Estimates, from a fitted model

Table. ML-estimated linear expansion coefficient [10⁻⁶ K⁻¹].
YPd<sub>13</sub> (space group Fm-3c) is 11.6
Pb<sub>0.5</sub>Os<sub>0.5</sub>Cl<sub>4</sub> is 26.2
Zr<sub>8</sub>B<sub>11</sub> is 6.5
Zn<sub>2</sub>CuN<sub>2</sub> is 13.2
Ba<sub>0.85</sub>Cu<sub>0.15</sub>Ho<sub>2</sub>O<sub>4</sub> is 9.7
MnMg<sub>0.86</sub>Cr<sub>1.14</sub>O<sub>4</sub> is 6.7
Pt<sub>2</sub>MnGa is 12.4
P<sub>2.7</sub>Ta<sub>0.3</sub>N<sub>5</sub> (space group Imm2) is 6.1
Sr3Sn is 22.3
Sn<sub>4</sub>Ag is 21.3
gadolinium disilicide (space group I4/mmm) is 12.9
Si2Os is 6.1
Co0.9Pt1.1 is 13.6
AlV<sub>6</sub>SiRu<sub>4</sub> is 8.6
Ce<sub>2</sub>Te<sub>4</sub>Br<sub>2</sub>O<sub>11</sub> is 13.8
Rb<sub>2</sub>HoHfNO<sub>4</sub> is 13.7